Approximate values: calculated results with some random noise added.

According to approximate r2SCAN+rVV10 with HSE06 band edges, the conduction offset (film less substrate) for cubic Cs2PtCl6(111) on top of InSe(0001) (P63/mmc) equals 0.3 eV.
When cubic ZnTe(110) on top of monoclinic SrNb2O6(010) is treated with approximate r2SCAN+rVV10 with HSE06 band edges, the conduction offset (film less substrate) is about 0.31 eV.
Approximate r2SCAN+rVV10 with HSE06 band edges puts the conduction offset (film less substrate) for rhombohedral RbNdSe2(0001) on top of tetragonal Mg2NF(101) (remark: 4f levels left out) at 0.7 eV.
In approximate r2SCAN+rVV10 with HSE06 band edges, the conduction offset (film less substrate) associated with Fd-3m C(100) on Im-3 IrP3(100) is about 2.38 eV.
The short answer is that the approximate r2SCAN+rVV10 with HSE06 band edges conduction offset (film less substrate) for I4/mcm KN3(112) on I41/amd TiO2(112) is 2.0 eV.
Estimated conduction offset (film less substrate) for tetragonal BaO2(001) on top of orthorhombic Ca2Ga2O5(110) (approximate r2SCAN+rVV10 with HSE06 band edges): 0.0 eV.
The entry for tetragonal BaTiO3(110) on top of orthorhombic Sb2S3(100) records the approximate r2SCAN+rVV10 with HSE06 band edges conduction offset (film less substrate) as 0.1 eV.
Within the approximate r2SCAN+rVV10 with HSE06 band edges approximation, the conduction offset (film less substrate) for rhombohedral KNO3(11-20) on top of cubic Na2Se(111) takes the value about -0.94 eV.
For Ia-3 AgSbF6(100) on P63mc AlN(10-10), approximate r2SCAN+rVV10 with HSE06 band edges gives the conduction offset (film less substrate) as about -4.32 eV.
The conduction offset (film less substrate) obtained with approximate r2SCAN+rVV10 with HSE06 band edges for Pmc21 AlGaN2(110) [wurtzite (10-10)] on P-3m1 ZrS2(0001) is about 2.73 eV.
The conduction offset (film less substrate) that approximate r2SCAN+rVV10 with HSE06 band edges assigns to Fm-3m RbBr(110) on P4mm BaTiO3(110) is about 2.62 eV.
The approximate r2SCAN+rVV10 with HSE06 band edges number for the conduction offset (film less substrate) of Fm-3m SrO(100) on F-43m AlSb(110) is 0.4 eV.
Next is Pna21 CdP2(100) on P4/nmm SnO(001), where approximate r2SCAN+rVV10 with HSE06 band edges puts the conduction offset (film less substrate) at about 1.45 eV.
Going by approximate r2SCAN+rVV10 with HSE06 band edges, the conduction offset (film less substrate) for tetragonal SnO2(100) on top of trigonal ThCu2P2(10-11) should be -0.08 eV.
With the approximate r2SCAN+rVV10 with HSE06 band edges functional, the conduction offset (film less substrate) for cubic GeTe(110) on top of tetragonal CuAlS2(110) works out to about -1.7 eV.
